Here we consider Ga13N2, which has an ML-estimated bulk modulus of 68 GPa.
// Br4SeO: ML-estimated fusion temperature is 290 K
The ML-estimated incompressibility of CaScAl2ClO5 is usually quoted as 105 GPa.
Chapter 3 focuses on ErAlO3, with an ML-estimated room-temperature thermal conductivity of 7.3 W m⁻¹ K⁻¹.
Regarding Cs2GdHCl6, its ML-estimated fundamental band gap is 3.1 eV.
Slide 4: Fe0.276Sc0.644O at a glance
ML-estimated high-frequency dielectric constant: 5.1
<!-- Sm0.99Nd0.01I3 (No. 63) ML-estimated thermal conductivity κ: 0.262 W/(m K) -->
Note that the room-temperature ML-estimated band gap energy of ZnGaAsS is 2.12 electron volts.